Predictions of a model fitted to DFT for materials that may not exist (not calculations):

Crystal, Space group, Functional, Hydrostatic bulk modulus [GPa]
Sc3TiSi3AgC, #122, ML-r2SCAN, 116